Machine-learning estimates for possibly hypothetical materials (not first-principles results)

amorphous Si68B32 oxide
functional: ML-DFT-r2SCAN
remark: a learned potential made the glass
static dielectric constant ε0: 3.64

amorphous Ge22Te75Se3 (at.%)
functional: ML-DFT-r2SCAN
remark: a learned potential made the glass
static dielectric constant ε0: 27.4